Surrogate-model predictions

## Pm-3m LaPd3(111) on Pm-3m AuZn(100)
surrogate r²SCAN+rVV10 results
ideal work of separation (W<sub>sep</sub>): 2.69 J/m^2

## Pd(111) on V<sub>2</sub>C(111)
surrogate r²SCAN+rVV10 results
remark: this method has passed no lab check, and failed one on pairs that react
separation work: 4.1 J/m^2

## orthorhombic Nb<sub>2</sub>C(100)/orthorhombic Ca<sub>2</sub>Sn(001) interface
surrogate r²SCAN+rVV10 results
remark: this method failed a lab check: work of separation
ideal work of separation (W<sub>sep</sub>): 1.95 J/m^2

## rhombohedral NaN<sub>3</sub>(11-20)/zinc-blende BN(110) interface
surrogate r²SCAN+rVV10 results
ideal work of separation (W<sub>sep</sub>): 0.6 J/m^2

## orthorhombic TiGe<sub>2</sub>(010)/cubic ZnTe(111)B interface
surrogate r²SCAN+rVV10 results
remark: this method failed a lab check: work of separation
ideal work of separation (W<sub>sep</sub>): 0.77 J/m^2

## orthorhombic CaCl<sub>2</sub>(110)/tetragonal La<sub>2</sub>O<sub>2</sub>Te(103) interface
surrogate r²SCAN+rVV10 results
ideal work of separation (W<sub>sep</sub>): 0.67 J/m^2

## tetragonal SnO(001)/orthorhombic MoO<sub>3</sub>(100) interface
surrogate r²SCAN+rVV10 results
ideal work of separation (W<sub>sep</sub>): 0.62 J/m^2

## orthorhombic Zr<sub>3</sub>AlN(021)/hexagonal SrPd<sub>5</sub>(10-10) interface
surrogate r²SCAN+rVV10 results
ideal work of separation (W<sub>sep</sub>): 4.76 J/m^2

## cubic Nb<sub>3</sub>Sn(100)/orthorhombic LiC(011) interface
surrogate r²SCAN+rVV10 results
remark: this method failed a lab check: work of separation
ideal work of separation (W<sub>sep</sub>): 1.5 J/m^2

## Fm-3m Ag(111) on Cmcm ZrSi2(021)
surrogate r²SCAN+rVV10 results
ideal work of separation (W<sub>sep</sub>): 2.04 J/m^2

## Fm-3m Ac(110) on Pnma PtGe(101)
surrogate r²SCAN+rVV10 results
ideal work of separation (W<sub>sep</sub>): 2.68 J/m^2

## Al(001) on Ni<sub>2</sub>B(101)
surrogate r²SCAN+rVV10 results
remark: this method has passed no lab check, and failed one on pairs that react
separation work: 4.04 J/m^2

## ζ-Fe2N-type W<sub>2</sub>C(010)/cubic HoTl(110) interface
surrogate r²SCAN+rVV10 results
ideal work of separation (W<sub>sep</sub>): 3.62 J/m^2

## B2 NdCd(100)/L12 VRh<sub>3</sub>(100) interface
surrogate r²SCAN+rVV10 results
ideal work of separation (W<sub>sep</sub>): 4.45 J/m^2

## cubic Sr<sub>3</sub>SnO(100)/t-HfO<sub>2</sub>(100) interface
surrogate r²SCAN+rVV10 results
remark: this method failed a lab check: work of separation
ideal work of separation (W<sub>sep</sub>): 1.68 J/m^2

## hexagonal NbB<sub>2</sub>(0001)/Fe2P-type Pd<sub>2</sub>Si(11-21) interface
surrogate r²SCAN+rVV10 results
ideal work of separation (W<sub>sep</sub>): 4.11 J/m^2